Estimated by a model fitted to DFT

4H-SiC (P63mc), Cr interstitial in the first coordination shell of Mg occupying one Si site | surrogate HSE06 | binding energy when E_F lies at the valence band's top 1.23 eV
zinc-blende GaAs, Se substituting for As beside P substituting for Ga | estimated HSE06 | pair binding energy (P_Ga(0) + Se_As(+1) → P_Ga–Se_As(+1)) 0.72 eV
silicon, substitutional O on the Si site and a single C interstitial side by side | estimated HSE06 | pair binding energy (O_Si(0) + C_i(0) → O_Si–C_i(0)) 3.1 eV
monoclinic ZrO2, Mo_Zr-W_Zr pair | surrogate HSE06 | binding energy (positive if they attract) (Mo_Zr(0) + W_Zr(+1) → Mo_Zr–W_Zr(+1)) 0.18 eV
α-Al2O3, nearest-neighbour pair of C on the O sublattice and interstitial O | ML-estimated HSE06 | complex binding energy for total charge 0 3.3 eV
Hf0.5Zr0.5O2 in hafnia's polar orthorhombic form, with Hf and Zr in alternate (001) planes, La_Zr-Si_Zr pair | ML-HSE06 | binding energy in the neutral charge state 0.94 eV
germanium, substitutional arsenic on the germanium sublattice paired with substitutional tellurium on the germanium sublattice | surrogate HSE06 | pair binding energy for a Fermi level at the valence band's top -0.86 eV
β-Ga2O3, V_Ga defect immediately neighbouring Sr on the Ga sublattice | estimated HSE06 | stabilization energy of the pair in Sr_Ga(-1) + v_Ga(0) → Sr_Ga–v_Ga(-1) 1.41 eV
α-quartz SiO2, substitutional N on the O site directly beside the Ca-on-Si substitution | surrogate HSE06 | binding energy for all-neutral constituents 2.66 eV
baddeleyite-type HfO2, Cu_i-Li_i complex | ML-HSE06 | charge-conserving binding energy for Cu_i(-1) + Li_i(+1) → Cu_i–Li_i(0) 0.67 eV
wurtzite GaN, single Zr atom replacing Ga with a single Ta atom replacing Ga as its nearest neighbour | ML-estimated HSE06 | binding energy (positive if they attract) (Fermi level at mid-gap) -0.78 eV
h-BN, C substituting for B as a nearest neighbour of Si at a site normally held by N | surrogate HSE06 | binding energy associated with C_B(+1) + Si_N(+1) → C_B–Si_N(+2) 0.14 eV
ZrSiO4 (I41/amd), Ag on Zr's site next to Ge on Si's site | estimated HSE06 | binding energy (attraction positive) for Ag_Zr(-2) + Ge_Si(0) → Ag_Zr–Ge_Si(-2) 0.14 eV
wurtzite ZnO, Li_i defect and the F_i defect on neighbouring sites | estimated HSE06 | binding energy of the neutral pair 2.77 eV
wurtzite AlN, nearest-neighbour configuration of Sb at a site normally held by Al and La on the Al sublattice | estimated HSE06 | binding energy associated with La_Al(0) + Sb_Al(-2) → La_Al–Sb_Al(-2) 0.59 eV